{"compound": "orthorhombic Sm3ClO8", "space_group": "Cmcm", "method": "ML-r²SCAN", "electron density of states mass [m_e]": 1.13}
{"compound": "trigonal Pd6P2As", "space_group": "P-3", "method": "ML-r²SCAN", "reflectance (650 nm) [%]": 55.7}
{"compound": "orthorhombic Fe2VO4(AsO4)", "space_group": "Amm2", "method": "ML-r2SCAN+U", "magnetisation [T]": 0.002}
{"compound": "CuHfCrS4", "space_group": "Imma", "method": "ML-HSE", "magnetisation [T]": 0.002}
{"compound": "rhombohedral Sc8Te4Se3S", "space_group": "R-3m", "method": "ML-r²SCAN", "states at Fermi level with spin-orbit coupling [per eV per atom]": 0.391}
{"compound": "W5Si3-structured W5Si3(101)–TiAl(101) interface", "method": "ML-r2SCAN+rVV10", "remark": "this method failed a lab check", "contact angle [degrees]": 21}
{"compound": "triclinic Sr2MnAlSe5", "space_group": "P1", "method": "ML-r²SCAN", "density [g/cm³]": 4.64}
{"compound": "C18H16ClN3O2", "space_group": "P-1", "method": "ML-r2SCAN+rVV10 and r2SCAN", "electron polaron binding [meV]": 127}
{"compound": "tetragonal Ra2CuOsO6", "space_group": "I4/mmm", "method": "ML-r2SCAN+U", "lowest plasma frequency [eV]": 0.92}
{"compound": "monoclinic Ba2SrHf6O15", "space_group": "C2/m", "method": "ML-r²SCAN", "zero point energy [meV/atom]": 59.4}
{"compound": "triclinic N12H10O2", "space_group": "P-1", "method": "ML-r2SCAN with spin–orbit coupling", "conduction spin splitting coefficient α [eV Å]": 0.0000}
{"compound": "monoclinic Ca6Sb2PN", "space_group": "P21/c", "method": "ML-r2SCAN+rVV10", "elastic constant (C12) [GPa]": 29}
{"compound": "monoclinic Gd2CoGeO6", "space_group": "P21/c", "method": "ML-r2SCAN+U shifted to the HSE06 gap", "Abbe number": 42.8}
{"compound": "K2PbFe(NO2)6", "space_group": "Fmmm", "method": "ML-r2SCAN and HSE06", "total infrared intensity [km/mol]": 8826}
{"compound": "monoclinic Cs2CdSiSe3S", "space_group": "Cm", "method": "ML-r²SCAN", "net magnetic moment [μB per atom]": 0.000}
{"compound": "trigonal SrCaMg2Sn2", "space_group": "P3m1", "method": "ML-r²SCAN", "colour CIELAB (L*)": 81.4}